cubic Tl4Mn(110) in Im-3m, #229 by ML-r²SCAN → adsorption energy of H by r2SCAN -0.02 eV